Rough figures, taken from calculations and perturbed at random.

Property: E_b (energy released on pairing) for neutral defects; system: a pair made of a P substitutional and an As substitutional (P_{C}–As_{C}) in cubic diamond (C) (remark: As_C–P_C(0) has rearranged away from the named sites; the host may rearrange around As_C–P_C(0)); approximate HSE value: about 2.14 eV.
We report the approximate HSE E_b (energy released on pairing) for neutral defects for a pair made of an O-site vacancy and Ca replacing Ga (V_{O}–Ca_{Ga}) in monoclinic Ga2O3 as about 2.78 eV.
The E_b (energy released on pairing) for neutral defects obtained with approximate HSE for Ag on Zn's site next to interstitial H in wurtzite ZnO (P63mc) is about 2.8 eV.
With exchange and correlation described by approximate HSE, the E_b (energy released on pairing) for neutral defects for a pair made of La replacing Al and Ga replacing Al (La_{Al}–Ga_{Al}) in corundum (Al2O3) is 0.0 eV.
Applied to a pair made of an Al-site vacancy and Si replacing Al (V_{Al}–Si_{Al}) in θ-Al2O3 (C2/m, No. 12) (remark: the host may rearrange around Si_Al–v_Al(0)), approximate HSE gives the E_b (energy released on pairing) for neutral defects as about 5.82 eV.
Evaluating the E_b (energy released on pairing) for neutral defects for a pair made of Na replacing Sn and N replacing O (Na_{Sn}–N_{O}) in alpha-SnO (P4/nmm, No. 129) with approximate HSE gives about -1.2 eV.
Approximate HSE predicts the E_b (energy released on pairing) for neutral defects for a nitrogen–boron divacancy (V_{N}–V_{B}) in h-BN (P63/mmc, No. 194) (remark: v_B can rearrange into a lower defect) to be about 6.81 eV.
Here the E_b (energy released on pairing) for neutral defects for In on Cd's site next to a vacancy of Cd in zinc-blende CdTe (F-43m) is given by approximate HSE as about 1.1 eV.
With the approximate HSE functional, the E_b (energy released on pairing) for neutral defects for a pair made of an O interstitial defect and Ge replacing Si (O_{i}–Ge_{Si}) in 4H-SiC works out to about -0.22 eV.
As for a pair made of a H interstitial defect and Ba replacing Hf (H_{i}–Ba_{Hf}) in monoclinic HfO2 (P21/c, No. 14) (remark: the host may rearrange around Ba_Hf(0)), the E_b (energy released on pairing) for neutral defects with approximate HSE comes out at about 4.58 eV.
Approximate HSE puts the E_b (energy released on pairing) for neutral defects for N on P's site next to O on P's site in zinc-blende InP (F-43m) at about -0.28 eV.
The E_b (energy released on pairing) for neutral defects for Ga on In's site next to Zn on In's site in bixbyite In2O3 (Ia-3), according to approximate HSE, is about 0.2 eV.
In the approximate HSE description of a pair made of Se replacing As and Mg replacing Ga (Se_{As}–Mg_{Ga}) in cubic GaAs, the E_b (energy released on pairing) for neutral defects is 2.1 eV.
Note that the approximate HSE E_b (energy released on pairing) for neutral defects for Si on Zr's site next to Ti on Zr's site in monoclinic ZrO2 (P21/c) is 0.3 eV.
Next is a pair made of N replacing O and Ca replacing Ga (N_{O}–Ca_{Ga}) in beta-Ga2O3, where approximate HSE puts the E_b (energy released on pairing) for neutral defects at about 1.59 eV.
Method: approximate HSE; property: E_b (energy released on pairing) for neutral defects; structure: F on O's site next to a vacancy of Ga in beta-Ga2O3 (C2/m) (remark: v_Ga can rearrange into a lower defect); value: 4.6 eV.
